SrCoRhP2 [I-4m2] was studied in ML-r²SCAN, where its plasma frequency equals 3.8 eV.